Machine-learning estimates, not calculations

Q: What does ML-predicted r2SCAN+rVV10 give for tetragonal FePt(100) on cubic NbRh$_{3}$(100)?
A: The work of separation is 5.15 J m⁻².